Surrogate-model predictions

We ran ML-estimated hybrid DFT (HSE06) on Mg on Al's site next to interstitial Cu in rhombohedral LaAlO3 in R-3c (remark: shallow levels aren't counted) and found that its transition level ε(+2/+1) measured from the VBM is 0.72 eV.